hexagonal Zn4InAlO7 (space group P63/mmc, #194), Vac_{Zn} migration, ion charge: 2, path: the easiest; ML-r2SCAN on a learned potential's paths; activation barrier for hopping: 1.12 eV
CaRuSi2 (space group P4/mmm), Si migration by the vacancy mechanism, path: the easiest; ML-r2SCAN on a learned potential's paths; activation barrier for hopping: 1.19 eV
Y7Sc4VN12 (space group C2), Sc migration by the vacancy mechanism, charge: 2, path: the easiest; ML-r2SCAN on a learned potential's paths; activation barrier for hopping: 3.41 eV
monoclinic Ba8Hf2Zr3Ti7O32 (space group P2/m, #10), Vac_{O} migration, ion charge: -2, path: the easiest; ML-r2SCAN on a learned potential's paths; activation barrier for hopping: 0.78 eV
trigonal Ca2BeAl2Si3 (space group P3m1, #156), calcium interstitial migration, path: the easiest; ML-r2SCAN on a learned potential's paths; activation barrier for hopping: 0.74 eV
trigonal RbYMo2O8 (space group P-3m1, #164), Vac_{Mo} migration, ion charge: 3, path: the easiest; ML-HSE06 on a learned potential's paths; activation barrier for hopping: 1.82 eV
trigonal GdFeTeO6 (space group P-31c, #163), Vac_{Gd} migration, ion charge: 3, path: the easiest; ML-r2SCAN+U on a learned potential's paths; activation barrier for hopping: 3.26 eV
tetragonal Zn4Mo3SiO12 (space group I4mm, #107), Vac_{O} migration, ion charge: -2, path: the easiest; ML-HSE06 on a learned potential's paths; activation barrier for hopping: 0.80 eV